CrNbLaNaSe7 (Pm, no. 6) by ML-r2SCAN+rVV10 -> formation energy from the elements -1.2 eV atom⁻¹